According to ML-r2SCAN meta-GGA, cubic BaRu in Pm-3m has a reflectance R(λ_dip) of 42.8 %.
According to ML-r2SCAN+rVV10, AlF3 (11-20) with a CrB4 (001) overlayer has an interfacial dipole of -1.86 eV.
At the ML-r2SCAN+rVV10 level, KCdSbCl6 in P312 shows an E_form (SOC) of -1.46 eV per atom.
According to ML-r2SCAN+rVV10 and r2SCAN, Ba4SbAsO in I4mm has a largest thin-film piezoelectric coefficient e31,f of 0.203 C/m2.
According to ML-r2SCAN meta-GGA, hexagonal Ca3Sc2TeO9 in P63mc has a SOC-corrected cohesive energy of 5.72 eV per atom.
According to ML-r2SCAN shifted to the HSE06 gap, monoclinic Sn3TeO5 in P21 has an optical anisotropy Δn in the long-wavelength limit of 0.111.
At the ML-r2SCAN meta-GGA level, monoclinic Sr3Ga4Zn2 in C2/m shows a B/G of 1.44.
At the ML-r2SCAN+rVV10 with HSE06 band edges level, P4/nmm LaOF(100) on Fm-3m ThO2(110), fit 4 shows a conduction band offset (LaOF relative to ThO2) of 0.41 eV.
At the ML-r2SCAN meta-GGA level, Ti14Zn5In8Ga2 in C2/m shows an interband contribution to ε2 at 1.5 eV of 24.7.
At the ML-r2SCAN+rVV10 with HSE06 band edges level, ε-GaSe (0001) on LaVO4 (010) shows a conduction band offset (GaSe relative to LaVO4) of -0.63 eV.
According to ML-r2SCAN meta-GGA, BaNi2Zn in R3m has a free-carrier plasma energy without interband screening of 4.17 eV.
At the ML-r2SCAN meta-GGA level, orthorhombic SiYIrGa in Amm2 shows a ρλ product along the best axis of 12.0 ×10⁻¹⁶ Ω m².
According to ML-r2SCAN meta-GGA, rhombohedral Ga2Pd5 in R-3m has a reflectance dip wavelength of 521 nm.
At the ML-r2SCAN meta-GGA level, NiIr3Mg4 in I4/mmm shows a DOS at EF with SOC of 0.480 per eV per atom.
According to ML-r2SCAN meta-GGA, monoclinic HfTi2CaN4 in P2/m has an interband contribution to ε2 at 1.25 eV of 3.97.
At the ML-r2SCAN+U+rVV10 and HSE06 level, monoclinic YH4Co(HCO2)Cl2 in C2/c shows a total integrated IR intensity of 4207 km/mol.